Output of a DFT surrogate for real and hypothetical materials:

1L ZrNCl/Ag(111); ML-r2SCAN+rVV10; unrelaxed work of separation W$_{sep}$ 0.4 J/m²
1L SnSe/ZrN(100); ML-r2SCAN+rVV10; unrelaxed work of separation W$_{sep}$ 1.3 J/m²
1L WSSe (Se side down)/Au(110); ML-r2SCAN+rVV10; unrelaxed work of separation W$_{sep}$ 0.7 J/m²
1L ZrSe$_{3}$/TiSe$_{2}$; ML-r2SCAN+rVV10; unrelaxed work of separation W$_{sep}$ 0.3 J/m²